However they are worded, all statements below give machine-learned estimates of the named method's results, not calculations or measurements. Some random noise has been added.

In the case of a single Ru interstitial at the plane of contact between ZrGe2 and Ge(111) (remark: an idealized interface), the energy of segregation (dopant at the optimal interface site minus dopant in the semiconductor) from ML-r2SCAN is about -3.8 eV.
With the ML-r2SCAN functional, the segregation energy (final minus initial energy as the dopant leaves the semiconductor interior for the best interface site) for RhO2 on Si(110) with a substitutional Al atom at the interface (remark: an idealized interface) works out to about -1.30 eV.
ML-r2SCAN puts the segregation energy per atom (most stable interface position minus a position inside the semiconductor) for interstitial Co placed at the amorphous ScTaO4-on-Si(001) interface (remark: an idealized interface; a learned potential made the glass) at about 0.1 eV.
For a system consisting of an interface between amorphous Ta0.7La0.3O2.2 and Si(001) containing the Se_Si substitutional defect (remark: an idealized interface; a learned potential made the glass), the ML-r2SCAN best-site segregation energy (interface minus semiconductor interior) is -0.84 eV.
The bulk-to-interface transfer energy (dopant energy at the best interface site minus that in the semiconductor) obtained with ML-r2SCAN for an interstitial S atom at the Hf5Ge3/Si(001) interface (remark: an idealized interface) is about -2.7 eV.
For a system consisting of N occupying one Si site sitting between the BeAu film and the Si(001) surface (remark: an idealized interface), the ML-r2SCAN segregation energy (final minus initial energy as the dopant leaves the semiconductor interior for the best interface site) is -1.5 eV.
For reference, the ML-r2SCAN bulk-to-interface segregation energy for an interstitial Ti atom located at the SiGe(001)/Ni2Si boundary (remark: an idealized interface) is -2.5 eV.
In the ML-r2SCAN description of the Pd_i defect at the interface between TaSi2 (CrSi2 type) and SiGe(110) (remark: an idealized interface), the bulk-to-interface transfer energy (dopant energy at the best interface site minus that in the semiconductor) is -1.4 eV.
Based on ML-r2SCAN, the dopant segregation energy for an interface between V5Si3 (relaxed from COD 1539602) and SiGe(001) containing Te substituting for Si (remark: an idealized interface) is estimated at -2.8 eV.
[ML-r2SCAN] The interface segregation energy for an interstitial Li atom at the Si(001) face beneath a layer of K (bcc) (remark: an idealized interface) is about -0.2 eV.
Entry for an interface between TiGa3 (relaxed from COD 1533859) and Si(001) containing a single Te atom replacing Si (remark: an idealized interface): ML-r2SCAN interface segregation energy (lowest-energy interface site minus semiconductor bulk site) = -1.8 eV.
The entry for Ga on the Ge sublattice at the Ge(111) face beneath a layer of Zr5Ge3 (Mn5Si3 type) (remark: an idealized interface) records the ML-r2SCAN segregation energy as about -0.56 eV.
